ML-r2SCAN gives Y3Rh7Bi4 (space group I-42d) a lowest of the three principal unscreened plasma energies of 1.87 eV.